formula, method, density [g/cm³]
Ge0.47Se0.27Si0.2Ga0.06 glass, an ML model of a learned potential, 4.42
Si0.5Se0.46As0.04 glass, an ML model of a learned potential, 3.25
amorphous Sb33Ge13Se54, an ML model of a learned potential, 5.01
Te0.77Si0.23 glass, an ML model of a learned potential, 4.69
"silicon tantalum aluminum oxynitride glass (Ta/(Si+Ta+Al) = 0.43, Al/(Si+Ta+Al) = 0.06, N/(N+O) = 0.31)", an ML model of a learned potential, 4.93
Ge0.5Se0.42Te0.08 glass, an ML model of a learned potential, 4.77
La0.28Si0.28Y0.24Ti0.2O1.74 glass, an ML model of a learned potential, 4.67
amorphous Si56Mg22La19Ti3 oxynitride with 23% N, an ML model of a learned potential, 3.62
"silicon strontium oxynitride glass (Sr/(Si+Sr) = 0.47, N/(N+O) = 0.18)", an ML model of a learned potential, 3.60
"S-Ge-Ga glass (30 at.% Ge and 20 at.% Ga, balance S)", an ML model of a learned potential, 3.58
Te0.58Se0.3Ga0.12 glass, an ML model of a learned potential, 5.29
"silicon tantalum aluminum oxynitride glass (Ta/(Si+Ta+Al) = 0.26, Al/(Si+Ta+Al) = 0.08, N/(N+O) = 0.4)", an ML model of a learned potential, 4.24
Se0.74Ge0.26 glass, an ML model of a learned potential, 3.88
amorphous P50La50 oxynitride with 5% N, an ML model of a learned potential, 4.70
Al0.53Si0.32Sc0.07Mg0.08O1.62 glass, an ML model of a learned potential, 2.71
S0.4As0.36Si0.24 glass, an ML model of a learned potential, 2.60
Ge0.43Se0.29Te0.16Sb0.08Si0.04 glass, an ML model of a learned potential, 4.87
S0.45Ga0.29Te0.13Si0.13 glass, an ML model of a learned potential, 3.28
Te0.57As0.17Sb0.13Se0.13 glass, an ML model of a learned potential, 5.57
Si0.63Al0.3Sc0.07O1.81 glass, an ML model of a learned potential, 2.41
Se0.66Ge0.23Si0.11 glass, an ML model of a learned potential, 3.66
"aluminum scandium silicon oxynitride glass (Sc/(Al+Sc+Si) = 0.3, Si/(Al+Sc+Si) = 0.28, N/(N+O) = 0.37)", an ML model of a learned potential, 3.19
Si0.75Y0.25O1.88 glass, an ML model of a learned potential, 2.91
"silicon yttrium lanthanum oxynitride glass (Y/(Si+Y+La) = 0.32, La/(Si+Y+La) = 0.24, N/(N+O) = 0.2)", an ML model of a learned potential, 4.57
amorphous Se69Mg31 oxynitride with 5% N, an ML model of a learned potential, 3.54
"germanium yttrium oxynitride glass (Y/(Ge+Y) = 0.21, N/(N+O) = 0.28)", an ML model of a learned potential, 4.25
amorphous Y55S45 oxynitride with 10% N, an ML model of a learned potential, 4.29
amorphous Te15Si14Se57As14, an ML model of a learned potential, 4.00
Se0.49As0.22Ge0.17Si0.12 glass, an ML model of a learned potential, 3.98
amorphous Al51Si36Sc13 oxide, an ML model of a learned potential, 2.72
"silicon lanthanum yttrium titanium oxynitride glass (La/(Si+La+Y+Ti) = 0.36, Y/(Si+La+Y+Ti) = 0.18, Ti/(Si+La+Y+Ti) = 0.05, N/(N+O) = 0.31)", an ML model of a learned potential, 4.78
As0.48Se0.43Y0.09 glass, an ML model of a learned potential, 4.45